Provenance: each value below was estimated by a machine-learned model emulating the named method, and none was calculated or measured. Some random noise has been added.

Surrogate HSE06 binding energy (positive if they attract) (between neutral defects) for Sr_Ga-Taᵢ in cubic GaAs: 2.0 eV.
In the case of a layer of In(101) on a substrate of NiSi(011) with 0.45 ML of F sandwiched between them (remark: this method has passed no lab check, and failed one on pairs that react), the relaxed work of separation (cost per unit area of detaching the film, with the impurity on the more favourable face) from surrogate r²SCAN+rVV10 is 1.0 J/m2.
Here the binding energy of the complex (positive = bound) for neutral defects for an O vacancy paired with an interstitial Ni atom (V_O–Ni_i) in cuprite (Cu2O) is given by surrogate HSE06 as 1.67 eV.
This section concerns Hf on Ge's site next to interstitial Nb in diamond-cubic Ge (Fd-3m), whose association energy for neutral pair from neutral constituents (positive = bound) in surrogate HSE06 is 1.86 eV.
For the dopant segregation energy (best interface site relative to the semiconductor interior, negative if the interface is preferred) of the amorphous In$_{0.8}$Nb$_{0.2}$O$_{1.7}$/Si(001) heterointerface hosting substitutional As on the Si site (remark: an idealized interface; a learned potential made the glass), surrogate r2SCAN yields about -0.7 eV.
The value we adopt for the surrogate HSE06 binding energy (positive if they attract) (between neutral defects) of Au on Ge's site next to Sc on Si's site in zinc-blende SiGe (F-43m, an ordered alloy) is 1.4 eV.
For the interfacial segregation energy of Sn substituting for Ge at an interface site in the Mo$_{3}$Si/Ge(001) stack (remark: an idealized interface), surrogate r2SCAN yields -0.04 eV.
Surrogate HSE06 | the dopant-decorated vacancy PV in Si-I after capturing a single Na interstitial | interstitial binding energy (relative to the existing neutral cluster and a distant neutral interstitial, positive if bound) | about 2.4 eV
